These calculated values have been blurred a little, so none is exact

wurtzite GaN, H_i interstitial beside a vacant Ga site
functional: approximate HSE06
distance of the -1/-2 level below the conduction band: 1.28 eV